Q: What does ML-r²SCAN give for SrCu3Zn2 (Cmcm)?
A: The reflectivity at 650 nm is 73.1 %.

Q: What does ML-r²SCAN give for VCuAl₂ (#123)?
A: The reflectivity at 650 nm is 50.8 %.

Task: estimate the ML-r²SCAN result for Mg₈Au₂In (#12).
Answer: reflectivity at 650 nm 80.4 %

Task: estimate the ML-r²SCAN result for SrRhAgGe (#129).
Answer: reflectivity at 650 nm 54.4 %

Task: estimate the ML-r²SCAN result for Zr₂Sc₄TiCo₉N₂ (#51).
Answer: reflectivity at 650 nm 50.8 %

Task: estimate the ML-r²SCAN result for Hf₂Zr₅Ti₃As₂N₃ (#129).
Answer: reflectivity at 650 nm 52.7 %

Task: estimate the ML-r²SCAN result for CsNb₃Ga₃Cu₃Pt₃ (#1).
Answer: reflectivity at 650 nm 52.4 %

Q: What does ML-r2SCAN+rVV10 give for Sc₂CO₂ (#164)?
A: The reflectivity at 650 nm is 29.2 %.

Q: What does ML-r²SCAN give for Mg₃Zn₂Cu₁₆Ag (#187)?
A: The reflectivity at 650 nm is 86.5 %.

Task: estimate the ML-r²SCAN result for Ir₅ZnSi₄ (#123).
Answer: reflectivity at 650 nm 48.5 %

Q: What does ML-r²SCAN give for Zr₃NiBa₂Zn₂Al (#38)?
A: The reflectivity at 650 nm is 53.8 %.

Task: estimate the ML-r²SCAN result for LiNi₂Be (#225).
Answer: reflectivity at 650 nm 63.4 %